Estimated by a model fitted to DFT

Pm-3m RbGeI3(100) on P4/nmm PrOI(001) was studied in ML-r2SCAN+rVV10, where its separation work equals 0.18 J/m^2.

orthorhombic PtGe2 (101) on a tetragonal Sr3Ti2O7 (001) substrate was studied in ML-r2SCAN+rVV10 (remark: this method failed a lab check: work of separation), where its separation work equals 1.08 J/m^2.

Pm-3m MgAg(110) on R-3m RbHoSe2(10-14) was studied in ML-r2SCAN+rVV10 (remark: this method failed a lab check: work of separation), where its separation work equals 0.81 J/m^2.

a K (110)/MgB-terminated aluminium diboride-structured MgB2 (10−14) stack was studied in ML-r2SCAN+rVV10 (remark: this method has passed no lab check, and failed one on pairs that react), where its ideal work of separation (W_sep) equals 0.88 J/m^2.

Within ML-r2SCAN+rVV10, cubic MgCu2 (100) on a cubic Sc3InN (100) substrate is found to have a separation work of 2.51 J/m^2.

Within ML-r2SCAN+rVV10, P63/mmc Re(0001) on Im-3m W(110) is found to have a separation work of 5.97 J/m^2.

Within ML-r2SCAN+rVV10, a W (110)/baryte-structured BaSO4 (100) stack (remark: this method failed a lab check: a work of adhesion's change between two substrates) is found to have an ideal work of separation (W_sep) of 0.74 J/m^2.

Within ML-r2SCAN+rVV10, rhombohedral PtCoO2 (01-12) on a tetragonal ZnSnAs2 (110) substrate (remark: this method failed a lab check: work of separation) is found to have a separation work of 1.49 J/m^2.